Surrogate-model predictions

Calculations on Au(001) on TiSi(210) (FeB structure) with ML-predicted r²SCAN+rVV10 (remark: this method has passed no lab check, and failed one on pairs that react) yield a work of separation of 2.48 J m⁻².
Calculations on the C2/m Sr2Ru3O10 (10-1)/Fd-3m ZrMo2 (110) interface with ML-predicted r²SCAN+rVV10 yield a work of separation of 5.83 J m⁻².
With ML-predicted r²SCAN+rVV10, we obtain for the P6_3/mmc Hf (0001)/P4/mmm Ba2Nb5O9 (001) interface a work of separation of 2.52 J m⁻².
Calculations on the Fm-3m Co2FeAl (110)/P-3m1 Ni2In3 (10-10) interface with ML-predicted r²SCAN+rVV10 yield a work of separation of 2.76 J m⁻².